Compound & Symmetry & Functional & Shear modulus [GPa] \\
\hline
Sc4CuIrO10 & #2 & ML-r2SCAN & 70 \\
Rb2La4Mn2Cr2Te7 & P4/mmm & ML-PBEsol & 18.9 \\
Ca2Y2CoNi3B4Pt12 & #65 & ML-r2SCAN & 78 \\
Ni2SbAs & #187 & ML-r2SCAN & 51 \\